Machine-learning estimates, not calculations

Ir(111) coating on Re-terminated rhenium diboride-structured ReB2(0001) | estimated r²SCAN+rVV10 (remark: this method has passed no lab check, and failed one on pairs that react) | ideal work of separation (W_sep): 5.6 J/m^2
film of cubic LaH2(110) on cubic GaAs(110) | estimated r²SCAN+rVV10 (remark: this method failed a lab check: work of separation) | separation work: 1.82 J/m^2